## Mg4Nb2O9 in P-3c1, no. 165
ML-r2SCAN+U results
remark: without LO-TO splitting
highest optical phonon frequency at Γ: 801 cm-1

## Na5Ga2N4 in Cmce, no. 64
ML-r2SCAN meta-GGA results
remark: without LO-TO splitting
highest optical phonon frequency at Γ: 765 cm-1

## Er2W3O12 in C2/c, no. 15
ML-r2SCAN meta-GGA results
remark: without LO-TO splitting
highest optical phonon frequency at Γ: 970 cm-1

## Ba3MgUS6 in R-3c
ML-r2SCAN+rVV10 results
remark: without LO-TO splitting
highest optical phonon frequency at Γ: 338 cm-1

## NaAl4O7 in Cmcm, no. 63
ML-r2SCAN meta-GGA results
remark: without LO-TO splitting
highest optical phonon frequency at Γ: 1020 cm-1

## Ag3CuF6 in P-1, no. 2
ML-r2SCAN+U results
remark: without LO-TO splitting
highest optical phonon frequency at Γ: 475 cm-1

## sodium tetrathiosilicate in P-1, no. 2
ML-r2SCAN meta-GGA results
remark: without LO-TO splitting
highest optical phonon frequency at Γ: 530 cm-1

## NaAlO2 in R-3m
ML-HSE06 hybrid DFT results
remark: without LO-TO splitting
highest optical phonon frequency at Γ: 708 cm-1

## La6Mn7Fe3O24 in P21, no. 4
ML-r2SCAN+U results
remark: without LO-TO splitting
highest optical phonon frequency at Γ: 663 cm-1

## PbLaRhTiO6 in R3, no. 146
ML-r2SCAN+U results
remark: without LO-TO splitting
highest optical phonon frequency at Γ: 728 cm-1

## CsCoF3 in P63/mmc, no. 194
ML-r2SCAN+U+rVV10 results
remark: without LO-TO splitting
highest optical phonon frequency at Γ: 469 cm-1

## Ca3Zn4Ge2S3Cl14 in Cmmm, no. 65
ML-r2SCAN+rVV10 results
remark: without LO-TO splitting
highest optical phonon frequency at Γ: 412 cm-1

## SiSnAsPS6 in Pc
ML-r2SCAN meta-GGA results
remark: without LO-TO splitting
highest optical phonon frequency at Γ: 642 cm-1

## lanthanum magnesium titanate in C2/m, no. 12
ML-r2SCAN meta-GGA results
remark: without LO-TO splitting
highest optical phonon frequency at Γ: 724 cm-1

## Mg2Zn2CdSe5 in Pmmn, no. 59
ML-r2SCAN+rVV10 results
remark: without LO-TO splitting
highest optical phonon frequency at Γ: 327 cm-1

## CoSn(BO3)2 in R-3, no. 148
ML-PBEsol+U results
remark: without LO-TO splitting
highest optical phonon frequency at Γ: 1224 cm-1